Values estimated by a neural network for real and hypothetical materials (not simulated directly):

According to ML-HSE06, C18H22N4O8 (space group P-1) has a predicted energy gap of 3.63 eV.